Surrogate-model predictions

Q: What does ML-predicted HSE06 give for the nearest-neighbour pair of Li at a site normally held by Ga and Cl at a site normally held by O in β-Ga2O3 (remark: shallow levels aren't counted)?
A: The +1/0 level relative to the VBM is 1.15 eV.

Task: estimate the ML-HSE06 result for As on Y's site next to Ge on Y's site in bixbyite Y2O3 (remark: shallow levels aren't counted).
Answer: thermodynamic charge transition level (+1/-1) from the valence band 3.6 eV

Task: estimate the estimated HSE06 result for In at a site normally held by Al in the first coordination shell of C substituting for N in w-AlN (remark: shallow levels aren't counted).
Answer: transition level above valence band (0/-1) 1.88 eV

Task: estimate the surrogate HSE06 result for chlorine substituting for oxygen next to hafnium substituting for zirconium in monoclinic ZrO2 (remark: shallow levels aren't counted).
Answer: location of ε(0/-1) above the valence band edge 5.03 eV

Q: What does surrogate HSE06 give for one Mn atom in an interstitial position paired with Si occupying one Ge site at nearest-neighbour distance in germanium (remark: shallow levels aren't counted)?
A: The transition level above valence band (+1/0) is 0.6 eV.

Q: What does estimated HSE06 give for the first-neighbour pair formed by a vacancy on the Zn sublattice and Mg on the Zn sublattice in zinc-blende ZnSe (remark: shallow levels aren't counted)?
A: The E(0/-1) − E_VBM is 0.65 eV.

Task: estimate the estimated HSE06 result for the nearest-neighbour configuration of O at a site normally held by P and the Li-on-In substitution in ZB InP (remark: shallow levels aren't counted).
Answer: ε(0/-1) referenced to the valence band edge 0.13 eV

Task: estimate the surrogate HSE06 result for a complex of an interstitial Mn atom and the C_Al substitutional defect at nearest-neighbour separation in α-Al2O3 (R-3c) (remark: shallow levels aren't counted).
Answer: energy of the +5/+4 transition above the valence band top 0.22 eV

Q: What does ML-HSE06 give for the As_O-O_i complex in hexagonal La2O3 (remark: shallow levels aren't counted)?
A: The transition level for +1/-1 relative to the VBM is 2.84 eV.

Q: What does ML-HSE06 give for Fe at a Zr site paired with Zn in place of one Zr atom in zircon (ZrSiO4) (remark: shallow levels aren't counted)?
A: The thermodynamic charge transition level (0/-1) from the valence band is 0.95 eV.

Q: What does ML-estimated DFT-HSE06 give for Ti on Si's site next to vanadium (V, which isn't a vacancy) on Si's site in 4H-SiC (P63mc) (remark: shallow levels aren't counted)?
A: The (+1/0) thermodynamic transition level above the valence band edge is 1.06 eV.

Q: What does ML-predicted HSE06 give for Hf substituting for B immediately neighbouring interstitial Ni in bulk hexagonal BN (remark: shallow levels aren't counted)?
A: The 0/-1 charge-state transition energy above the VBM is 3.9 eV.

Q: What does surrogate HSE06 give for the Ag_Si-Cu_i complex in c-Si (remark: shallow levels aren't counted)?
A: The position of the +1/0 level above the VBM is 0.41 eV.

Q: What does estimated HSE06 give for a vacancy of Hf next to interstitial K in monoclinic HfO2 (P21/c) (remark: shallow levels aren't counted)?
A: The thermodynamic charge transition level (0/-1) from the valence band is 1.56 eV.

Q: What does ML-estimated HSE06 give for Si occupying one Zr site and the Cu_Hf substitutional defect side by side in HfZrO4 (Pc) (an ordered alloy) (remark: shallow levels aren't counted)?
A: The E(-3/-5) − E_VBM is 5.52 eV.

Q: What does ML-estimated HSE06 give for one La atom in place of a host Al atom immediately neighbouring P at a site normally held by Al in zinc-blende AlAs (F-43m) (remark: shallow levels aren't counted)?
A: The thermodynamic charge transition level (+1/0) from the valence band is 1.18 eV.